Estimates, from a fitted model

For each compound: ML-estimated band gap [eV]; ML-estimated volume per atom [Å³]; ML-estimated optical dielectric constant
As2 Cs3 S8 Sm1: 2.35 31 4.25
Ga1 I5 O15 Sr1: 4.09 15.3 3.94
Cs1.8K1.2As: 0.85 41 6.5
DyCl0.2F0.8O: 6.30 13.9 3.41
F3 Hg1 O3 S1 Sn1: 3.98 16.4 2.89
Ge16 O51 Sr10 Y6: 4.95 14.2 3.14
Cu<sub>10</sub>Cd<sub>2</sub>As<sub>0.6</sub>Sb<sub>3.4</sub>S<sub>13</sub>: 1.47 19.9 9.3
germanium(II) chloride: 4.09 26 4.44